ML-r2SCAN predicts that tetragonal LaMg12Sc4In7Ni14 (#99) has a min. plasma freq. of 2.77 eV. ML-r2SCAN gives rhombohedral Sr4BiO6 (#167) a min. plasma freq. of 0.41 eV. ML-r2SCAN gives orthorhombic NbCoCu (#63) a min. plasma freq. of 2.76 eV. ML-r2SCAN gives orthorhombic LaRuAuGa2 (#44) a min. plasma freq. of 3.11 eV. ML-r2SCAN predicts that ScGe4Ga3 (Pmmm) has a min. plasma freq. of 5.48 eV. ML-r2SCAN+rVV10 predicts that orthorhombic Sr2PtSb3 (#25) has a min. plasma freq. of 2.55 eV. ML-r2SCAN predicts that tetragonal BaSr2Ag3 (#123) has a min. plasma freq. of 4.17 eV. ML-r2SCAN+rVV10 predicts that tetragonal Sr2YGaN (#123) has a min. plasma freq. of 1.90 eV. ML-r2SCAN gives orthorhombic Sc10CdInGa4 (#62) a min. plasma freq. of 1.08 eV. ML-r2SCAN gives triclinic V3Cr3Mo8W4 (#1) a min. plasma freq. of 4.93 eV. ML-r2SCAN+rVV10 predicts that tetragonal Sr2CaInN (#123) has a min. plasma freq. of 1.64 eV. ML-r2SCAN predicts that hexagonal Sc3Fe2Zn3 (#189) has a min. plasma freq. of 2.81 eV. ML-r2SCAN gives hexagonal Sc10Ga3O3 (#189) a min. plasma freq. of 1.48 eV. ML-r2SCAN gives tetragonal HfTiAg (#129) a min. plasma freq. of 2.88 eV. ML-r2SCAN predicts that orthorhombic Ta3PdPt2Si2Au (#38) has a min. plasma freq. of 1.89 eV. ML-r2SCAN predicts that CaAu8Al4 (I4/mmm) has a min. plasma freq. of 5.19 eV.